At the ML-r2SCAN meta-GGA level, PdZn on an AlAs(001) substrate shows a γ$_{int}$ of 0.9 J/m².

At the ML-r2SCAN meta-GGA level, ScNi2Ga on AlGaN2(0001) shows a γ$_{int}$ of 0.4 J/m².